A fitted model's guesses for materials that may not exist.

Within ML-DFT-r2SCAN, Ac3Ir4Zn7 (P4bm) is found to have an ω_p of 3.06 eV.
Ta6Nb5Rh (Immm) was studied in ML-DFT-r2SCAN, where its ω_p equals 5.86 eV.
Sr7Ag5 (C2/m) was studied in ML-r²SCAN, from the Fermi surface, where its direction-averaged plasma frequency equals 2.64 eV.
Pm3Al (P63/mmc) was studied in ML-DFT-r2SCAN, where its ω_p equals 2.96 eV.
Li5MgPb3 (P63/mcm) was studied in ML-DFT-r2SCAN, where its ω_p equals 4.41 eV.
Within ML-DFT-r2SCAN, Pd3As2 (Ibam) is found to have an ω_p of 4.11 eV.
Within ML-DFT-r2SCAN, Sr2Pd2Si (Fdd2) is found to have an ω_p of 1.24 eV.
SbHf2Zn (I4/mmm) was studied in ML-DFT-r2SCAN, where its ω_p equals 4.47 eV.
Within ML-DFT-r2SCAN, VPdLa (I4mm) is found to have an ω_p of 2.71 eV.
Within ML-DFT-r2SCAN, Ca2C2Bi (C2/c) is found to have an ω_p of 2.57 eV.
Mg3Pa2Sn4Ir3Pd2 (Cmmm) was studied in ML-DFT-r2SCAN, where its ω_p equals 2.85 eV.
LaPt2ZnGa (I-4m2) was studied in ML-DFT-r2SCAN, where its ω_p equals 5.30 eV.